Surrogate-model predictions for materials that may not exist

## amorphous Zn41Hf37Al22 oxide
ML-r²SCAN results
remark: a learned potential made the glass
low-frequency dielectric constant: 15